Surrogate-model predictions

[ML-HSE06] 4H-silicon carbide, scandium–aluminum complex (Sc_{Si}–Al_{C}): binding energy (> 0 is attractive) for Al_{C}^{-1} + Sc_{Si}^{-1} ⇌ (Al_{C}–Sc_{Si})^{-2} = -0.89 eV
[estimated HSE06] ferroelectric orthorhombic hafnium oxide, hydrogen–tungsten complex (H_{i}–W_{Hf}): binding energy (> 0 is attractive) for W_{Hf}^{-1} + H_{i}^{-1} ⇌ (W_{Hf}–H_{i})^{-2} = 0.25 eV
[ML-predicted HSE06] 2H-molybdenum disulfide, tin–niobium complex (Sn_{Mo}–Nb_{Mo}): binding energy (> 0 is attractive) for EF at the CBM = -0.89 eV
[ML-estimated HSE06] wurtzite aluminum nitride, hydrogen–sodium complex (H_{i}–Na_{Al}): binding energy (> 0 is attractive) for Na_{Al}^{-1} + H_{i}^{+1} ⇌ (Na_{Al}–H_{i})^{0} = 1.9 eV
[estimated HSE06] wurtzite GaN (P63mc), interstitial Na next to interstitial O: binding energy (> 0 is attractive) for Na_{i}^{+1} + O_{i}^{0} ⇌ (Na_{i}–O_{i})^{+1} = 0.51 eV